Estimates for ideal, clean interfaces

NiMnSb(111) covered by TaAs(001); ML-predicted r²SCAN+rVV10; ideal work of separation: 3.1 J m⁻²
PrB6(111) covered by Pd3Sn(111); ML-predicted r²SCAN+rVV10; ideal work of separation: 2.4 J m⁻²
Li(110) in contact with Ti-terminated Ti3AlC2(0001); ML-predicted r²SCAN+rVV10 (remark: this method has passed no lab check, and failed one on pairs that react); ideal work of separation: 1.9 J m⁻²
V(110) covered by TiAl(001); ML-predicted r²SCAN+rVV10; ideal work of separation: 4.7 J m⁻²
ThNi2(0001) covered by TbAs(100); ML-predicted r²SCAN+rVV10; ideal work of separation: 2.5 J m⁻²
I4/m Ti5Se4(110) on C2/c ZrMo2O8(20-1); ML-predicted r²SCAN+rVV10 (remark: this method failed a lab check: work of separation); ideal work of separation: 1.6 J m⁻²
Sn(100) in contact with CoO-terminated PtCoO2(01−11); ML-predicted r²SCAN+rVV10 (remark: this method has passed no lab check, and failed one on pairs that react); ideal work of separation: 1.9 J m⁻²
Al3Sc(111) in contact with TiAl-terminated Ti3AlC(001); ML-predicted r²SCAN+rVV10 (remark: this method has passed no lab check, and failed one on pairs that react); ideal work of separation: 2.5 J m⁻²